Approximate values from a learned model for materials that may not exist.

compound; functional; interface distance d_int [angstrom]
Si-terminated W5Si3-type W5Si3(110) covered by Li(110); ML-r²SCAN+rVV10; 1.59
Ir(001) on PbF2(110) (fluorite structure); ML-r²SCAN+rVV10; 2.16
TiSi-terminated Mn5Si3-type Ti5Si3(10−11) covered by CuAu(101); ML-r²SCAN+rVV10; 1.48
TiO2-terminated cubic perovskite-type SrTiO3(001) covered by Ni(111); ML-r²SCAN+rVV10; 1.98
cubic perovskite-type KTaO3(110) covered by Pt(001); ML-r²SCAN+rVV10; 1.78
rock salt-type LiCl(001) covered by Os(0001); ML-r²SCAN+rVV10; 2.77
rock salt-type TaC(110) covered by Cd(0001); ML-r²SCAN+rVV10; 2.35
Os(0001) on HfC(110) (rock salt structure); ML-r²SCAN+rVV10; 1.77
Nb-terminated aluminium diboride-type NbB2(0001) covered by CuAu(101); ML-r²SCAN+rVV10; 2.21
Cd(0001) on ZrO2-ended BaZrO3(001) (cubic perovskite structure); ML-r²SCAN+rVV10; 2.82
C(110) (diamond type) covered by Pb(001); ML-r²SCAN+rVV10; 2.03
CuPd(110) on Al-ended Nb2AlC(0001) (211 MAX structure); ML-r²SCAN+rVV10; 2.02
wurtzite-type GaN(11−20) covered by Li(110); ML-r²SCAN+rVV10; 1.62
B-type pentoxide-type Ta2O5(111) covered by Fe(110); ML-r²SCAN+rVV10; 1.46
Rh(111) on TiSi2(111) (C54 structure); ML-r²SCAN+rVV10; 1.47
lithium niobate-type LiNbO3(11−20) covered by Cu(001); ML-r²SCAN+rVV10; 1.66
TiO2(101) (anatase type) covered by Os(0001); ML-r²SCAN+rVV10; 1.95
TiAl(101) on Pt2Si(112) (ThH2 structure); ML-r²SCAN+rVV10; 2.10
Mg(0001) on TiO2-ended BaTiO3(001) (cubic perovskite structure); ML-r²SCAN+rVV10; 1.76
Pd(111) on TaN-ended TaN(10−11) (tungsten carbide structure); ML-r²SCAN+rVV10; 2.12
orthorhombic perovskite-type YAlO3(001) covered by Sc(0001); ML-r²SCAN+rVV10; 1.42
orthorhombic perovskite-type NaTaO3(001) covered by TiAl(101); ML-r²SCAN+rVV10; 1.19
CuAl2-type Ta2Si(101) covered by V(110); ML-r²SCAN+rVV10; 1.84
caesium chloride-type RuSi(110) covered by Sn(100); ML-r²SCAN+rVV10; 2.49